Estimated by a model fitted to DFT

crystal	theory	remark	result
I4/mmm MoSi2(101) on Im-3m Li(111)	surrogate r2SCAN+rVV10	-	work of separation (WoS) 2.51 J/m^2
MoP(10-11)/Ti3B4(001) stack	surrogate r2SCAN+rVV10	-	work of separation (WoS) 4.04 J/m^2
c-BN(100)/MgTi2O5(110) stack	surrogate r2SCAN+rVV10	-	work of separation (WoS) 2.29 J/m^2
Cu(110)/Ni3Ge(110) stack	surrogate r2SCAN+rVV10	-	work of separation (WoS) 4.94 J/m^2
Cmcm CaTi2O4(001) on R-3 BaSnF6(01-12)	surrogate r2SCAN+rVV10	this method failed a lab check: work of separation	work of separation (WoS) 2.21 J/m^2
hexagonal BN(0001)/KLaO2(0001) stack	surrogate r2SCAN+rVV10	-	work of separation (WoS) 0.2 J/m^2
Ta2C(0001)/InTaO4(010) stack	surrogate r2SCAN+rVV10	this method failed a lab check: work of separation	work of separation (WoS) 2.89 J/m^2
Cu(110)/NbC(100) stack	surrogate r2SCAN+rVV10	-	work of separation (WoS) 2.24 J/m^2
P-421c Pd4Se(100) on Pm-3m YPt3(110)	surrogate r2SCAN+rVV10	-	work of separation (WoS) 3.5 J/m^2
Pd3Sn(111)/ZnGa2O4(111) stack	surrogate r2SCAN+rVV10	this method failed a lab check: work of separation	work of separation (WoS) 2.34 J/m^2
Fm-3m Yb(111) on Fm-3m Rh(111)	surrogate r2SCAN+rVV10	-	work of separation (WoS) 3.66 J/m^2
Ru(0001)–B-terminated ReB2(0001) (rhenium diboride structure) interface	surrogate r2SCAN+rVV10	this method has passed no lab check, and failed one on pairs that react	interfacial cleavage energy 3.98 J/m^2